Estimates, from a fitted model

Columns: ML-estimated band gap [eV]; ML-estimated thermal conductivity [W/(cm K)]; ML-estimated shear modulus G [GPa]
Ga3Te2Si0.15Se0.85, 1.6, 0.0289, 19.1
AgGa2LiS4, 3.1, 0.0186, 22.3
CuBr1.92Cl0.08, 1.6, 0.0162, 7.4
Fe2O2Se, 1.1, 0.0420, 34.0
BCaO18Rh9Ti, 1.5, 0.0475, 76
NiZnTe0.04Se0.96O, 1.3, 0.0399, 28.7
Ba9Ge3Lu6O15W, 1.4, 0.0112, 42.7
GeIn4Se10Zn2, 1.8, 0.0145, 18.7
I6Mo3S7Te, 1.3, 0.0102, 8.4
CdIn4Sb3.8Bi0.2Se, 0.30, 0.0248, 19.9
Cs4Ca0.03HHg0.97Se4O0.5, 1.8, 0.00345, 6.7
La1.92Nd0.08VNiO6, 0.47, 0.0209, 63
B66Tm, 0.9, 0.61, 167
Cs3Sc0.2Nd1.8Br9, 4.5, 0.00422, 7.8
Ba2MgO8V2, 3.5, 0.0223, 38.9
Sr1.812H2.618Br0.7Cl0.3, 3.4, 0.0202, 24.3
Ca2Bi0.9Sb0.1, 0.41, 0.0155, 25.0
Ag3Ca2F5O3Ti, 3.1, 0.0090, 28.8
Eu2CoSi2S6O, 2.1, 0.0150, 25.4
YTe2HO6 [Pnma], 3.8, 0.0138, 27.8
I6K2O, 1.4, 0.00496, 5.3
K2Sn0.97In0.03I5.97, 1.4, 0.00440, 4.65
Cs2Cu3S4Tb, 2.1, 0.0074, 23.7
Cd3O10S3, 5.1, 0.0226, 23.6